Neural-network predictions for real and hypothetical materials.

When an InAs/In0.5Ga0.5As heterostructure grown on GaSb(001) is calculated with ML-HSE06 + spin-orbit coupling (remark: this method failed a lab check), the E_v(first layer) - E_v(second layer) is -0.16 eV.